Calculated results with some random noise added

## m-HfO2, one La atom in place of a host Hf atom in the first coordination shell of a single N atom replacing O
approximate HSE06 results
remark: the host may rearrange around La_Hf–N_O(+3)
binding energy (positive if they attract) (La_Hf(-1) + N_O(+4) → La_Hf–N_O(+3)): 1.22 eV

## diamond cubic Si (space group Fd-3m), Sn_Si-Li_i pair
approximate HSE06 results
pair binding energy for a Fermi level at mid-gap: -0.04 eV